{"compound": "hexagonal AgY2H2Se2", "space_group": "#194", "system": "(20-21)-oriented surface", "method": "ML-r²SCAN", "work function [eV]": 3.43}
{"compound": "CuAu(101) on Mo2N(100) (anti-anatase structure)", "method": "ML-r2SCAN+rVV10", "remark": "this method failed a lab check", "work of separation [J/m²]": 2.80}
{"compound": "triclinic Rh5Sb8 (rhodium antimonide)", "space_group": "#2", "system": "(110)-oriented surface", "method": "ML-r²SCAN", "work function [eV]": 4.68}
{"compound": "monoclinic Na3CeAc2Se6 (sodium cerium actinium selenide)", "space_group": "#12", "system": "(20-1)-oriented surface, from the bulk band edges", "method": "ML-HSE06", "ionization potential [eV]": 4.47}
{"compound": "junction between Ga0.25Al0.75As and Ga0.125In0.875P, (001) orientation, at the in-plane lattice constant of GaAs", "method": "ML-HSE06 with spin–orbit coupling", "remark": "this method failed a lab check", "hole barrier from the first layer into the second [eV]": -0.07}
{"compound": "monoclinic TaAs2(100) deposited on orthorhombic SrBi2Ta2O9(100)", "method": "ML-r2SCAN+rVV10 with HSE06 band edges", "remark": "this method failed a lab check", "electron barrier [eV]": 0.71}
{"compound": "orthorhombic Cs3Pt2O4 (cesium platinum oxide)", "space_group": "#63", "system": "platinum on the cesium site", "method": "ML-r2SCAN with HSE06 band edges", "remark": "further charges may be stable", "transition level above valence band (0/-1) [eV]": 0.95}
{"compound": "Ba2Ca2BiPb3O12", "space_group": "P-1", "method": "ML-HSE06", "predicted band gap [eV]": 0.00}
{"compound": "monoclinic ZnP2O6", "space_group": "#15", "method": "ML-r²SCAN", "remark": "without LO-TO splitting", "top optical phonon [cm⁻¹]": 1280}
{"compound": "bilayer CrTe", "method": "ML-r2SCAN+rVV10", "remark": "this method failed a lab check", "work of separation [J/m²]": 0.410}
{"compound": "amorphous hafnium zirconium yttrium oxide (Zr/(Hf+Zr+Y) = 0.33, Y/(Hf+Zr+Y) = 0.18)", "method": "ML-r²SCAN", "remark": "a learned potential made the glass", "static dielectric constant": 20.9}
{"compound": "orthorhombic Ba3Al2N4 (barium aluminum nitride)", "space_group": "#52", "system": "(101)-oriented surface, from the bulk band edges", "method": "ML-HSE06", "ionization potential [eV]": 2.10}